A fitted model's guesses

According to ML-r2SCAN, ErTeF (P4/nmm, no. 129) has a mean sound speed of 2.4 km/s.

At the ML-r2SCAN+rVV10 level, Al3Ca3As5 (R-3c, no. 167) shows a mean sound speed of 3.3 km/s.